MgPtZn$_{2}$ [Cmcm], (111) face by ML-r2SCAN → E$_{surf}$ 1.1 J m⁻²
Hf [P63/mmc], dilute Ba solute by ML-r2SCAN → enthalpy of dissolution of the solute from its elemental form 3.1 eV
La$_{0.5}$Bi$_{0.5}$InO$_{3}$/LaGaO$_{3}$ heterojunction (substrate: NdGaO$_{3}$(001)) by an ML model of a dielectric-dependent hybrid + SOC (remark: this method failed a lab check) → conduction band discontinuity ΔE$_{c}$ (positive if higher in LaGaO$_{3}$) 0.9 eV
BiMg$_{3}$Pd$_{2}$Ru$_{2}$V$_{2}$ [Cm], (001) face by ML-r2SCAN → electron work function 3.8 eV
GaAs/GaAs$_{0.5625}$P$_{0.4375}$ heterojunction (substrate: Al$_{0.8125}$Ga$_{0.1875}$P(110)) by ML-HSE06 + SOC (remark: this method failed a lab check) → conduction band discontinuity ΔE$_{c}$ (positive if higher in GaAs$_{0.5625}$P$_{0.4375}$) 0.2 eV
Fe$_{3}$O$_{7}$P [R3m], (11$\bar{2}$0) face by ML-r2SCAN → ionization energy 6.9 eV
Hf$_{2}$O$_{5}$Sn [R3m] by ML-HSE06 → estimated bandgap energy 3.3 eV
PdTa$_{4}$ [Fmmm] by ML-r2SCAN → bulk modulus B 210 GPa